Estimated by a model fitted to DFT

crystal & space group & case & method & remark & result \\
\hline
cubic Y$_2$O$_3$ & No. 206 & Na$_{\mathrm{i}}$-Hf$_{\mathrm{Y}}$ complex & estimated DFT-HSE06 & - & E$_b$ (energy cost of separating the pair) for (Hf$_{\mathrm{Y}}$-Na$_{\mathrm{i}}$)$^{•}$ formed from Hf$_{\mathrm{Y}}^{×}$ + Na$_{\mathrm{i}}^{•}$ 0.2 eV \\
molybdenite (MoS$_2$) & No. 194 & Co$_{\mathrm{i}}$-C$_{\mathrm{S}}$ complex & ML-estimated DFT-HSE06 & shallow levels aren't counted & (1+/0) donor level above the valence band 0.23 eV \\
alpha-Al$_2$O$_3$ & No. 167 & Si$_{\mathrm{O}}$-Ag$_{\mathrm{Al}}$ complex & ML-predicted DFT-HSE06 & shallow levels aren't counted & (5+/4+) transition level above the valence band 0.98 eV \\
β-Ga$_2$O$_3$ & No. 12 & migration of the Sn interstitial, neutral charge state & ML-predicted DFT-r2SCAN & - & migration barrier 0.58 eV \\
HfZrO4 & Pc & B on Zr's site next to C on O's site, an ordered alloy & estimated DFT-HSE06 & shallow levels aren't counted & (1+/3−) transition level above the valence band 3.69 eV \\
zinc-blende GaP & No. 216 & migration of the N interstitial, neutral charge state & estimated DFT-r2SCAN & - & migration barrier 1.36 eV \\
zinc-blende ZnTe & No. 216 & migration of the Re interstitial, 1- charge state & surrogate DFT-r2SCAN & - & migration barrier 1.12 eV \\
baddeleyite (ZrO$_2$) & - & pair made of a vanadium interstitial and a K interstitial & ML-estimated DFT-HSE06 & - & E$_b$ (energy cost of separating the pair) for (K$_{\mathrm{i}}$-vanadium$_{\mathrm{i}}$)$^{×}$ formed from K$_{\mathrm{i}}^{•}$ + vanadium$_{\mathrm{i}}$′ 0.53 eV \\